# Machine-learning estimates for known or invented materials (not simulated directly)

With ML-r2SCAN+rVV10, we obtain for Pm-3m MgPd(110) on F-43m GaN(111)A (remark: this method failed a lab check) an ideal work of separation (W_sep) of 2.55 J/m².
With ML-r2SCAN+rVV10, we obtain for tetragonal HfSiS(001) grown on trigonal Nd2O2S(0001) (remark: this method failed a lab check) an ideal work of separation (W_sep) of 0.55 J/m².
Calculations on monoclinic Y2GeO5(10-1) grown on PbFCl-type CaHBr(001) with ML-r2SCAN+rVV10 (remark: this method failed a lab check) yield an ideal work of separation (W_sep) of 0.32 J/m².
Calculations on rhombohedral BiI3(0001) grown on bcc Cs(110) with ML-r2SCAN+rVV10 (remark: this method failed a lab check) yield an ideal work of separation (W_sep) of 0.71 J/m².
Calculations on orthorhombic ThS2(100) grown on tetragonal ZnCN2(110) with ML-r2SCAN+rVV10 (remark: this method failed a lab check) yield an ideal work of separation (W_sep) of 0.64 J/m².
Calculations on tetragonal TaO2(100) grown on cubic SrTl(100), coincidence cell 2 with ML-r2SCAN+rVV10 (remark: this method failed a lab check) yield an ideal work of separation (W_sep) of 1.43 J/m².
Calculations on tetragonal FePt(101) grown on monoclinic NbAs2(001), coincidence cell 3 with ML-r2SCAN+rVV10 (remark: this method failed a lab check) yield an ideal work of separation (W_sep) of 3.41 J/m².
Calculations on orthorhombic PbO(100) grown on cubic SrTiO3(100) with ML-r2SCAN+rVV10 (remark: this method failed a lab check) yield an ideal work of separation (W_sep) of 0.51 J/m².
With ML-r2SCAN+rVV10, we obtain for cubic NiAl(110) grown on tetragonal Ba4Sb2O(001) (remark: this method failed a lab check) an ideal work of separation (W_sep) of 0.97 J/m².
Calculations on tetragonal NbP(001) grown on tetragonal Cs2HgO2(001), coincidence cell 2 with ML-r2SCAN+rVV10 (remark: this method failed a lab check) yield an ideal work of separation (W_sep) of 1.13 J/m².
Calculations on Fm-3m ScSe(100) on I4/mmm KrF2(112) with ML-r2SCAN+rVV10 (remark: this method failed a lab check) yield an ideal work of separation (W_sep) of 5.11 J/m².
With ML-r2SCAN+rVV10, we obtain for cubic ScS(100) grown on orthorhombic AlInN2(100) [wurtzite (11-20)] (remark: this method failed a lab check) an ideal work of separation (W_sep) of 1.98 J/m².
Calculations on cubic LuS(100) grown on cubic La2O3(110) with ML-r2SCAN+rVV10 (remark: this method failed a lab check) yield an ideal work of separation (W_sep) of 1.23 J/m².
With ML-r2SCAN+rVV10, we obtain for tetragonal YB4(100) grown on chalcopyrite CaGeN2(101) (remark: this method failed a lab check) an ideal work of separation (W_sep) of 2.93 J/m².
With ML-r2SCAN+rVV10, we obtain for R-3 ScCl3(0001) on C2/c Y2SiO5(11-1) (remark: this method failed a lab check) an ideal work of separation (W_sep) of 0.35 J/m².
With ML-r2SCAN+rVV10, we obtain for C15 PrMg2(110) grown on tetragonal FePd(100), coincidence cell 4 (remark: this method failed a lab check) an ideal work of separation (W_sep) of 3.23 J/m².